formula  symmetry  functional  remark  highest phonon wavenumber at q = 0 (without LO–TO splitting) [1/cm]
Cd₂TeS  R-3c  ML-r2SCAN+rVV10  without LO-TO splitting  261
BaLu₆O₄(AsO₄)₄  P-1  ML-HSE06  without LO-TO splitting  921
C₂H₆N₄S₂  C2/c  ML-r2SCAN  without LO-TO splitting  3582
CaGeIrO5  C2/c  ML-r2SCAN  without LO-TO splitting  828
Ra2N  R-3m  ML-r2SCAN+rVV10  without LO-TO splitting  317
CaLaFeTiO₆  Pc  ML-r2SCAN  without LO-TO splitting  747
Ag₂Bi₅Sb₅Se₈S₈  F-43m  ML-r2SCAN  without LO-TO splitting  285
MnCoSn  Pn-3  ML-r2SCAN  without LO-TO splitting  246
Ni3S2O8(TeO3)  C2/m  ML-r2SCAN+U  without LO-TO splitting  1215
V3WS8  Cm  ML-r2SCAN+U+rVV10  without LO-TO splitting  459
GdMoPN  C2/m  ML-r2SCAN+rVV10  without LO-TO splitting  656
ZnGa₂F₆  P2₁/c  ML-r2SCAN  without LO-TO splitting  577